crystal, space group, theory, predicted direct gap Eg^dir [eV]
CsZn4Sb3O12, #146, ML-HSE06 hybrid DFT, 3.60
KLi2InF6, #146, ML-r2SCAN meta-GGA, 6.44
Na5H7S4O18, #2, ML-HSE06 hybrid DFT, 7.47
CaTiHfPN5, Fmmm, ML-HSE06 hybrid DFT, 1.93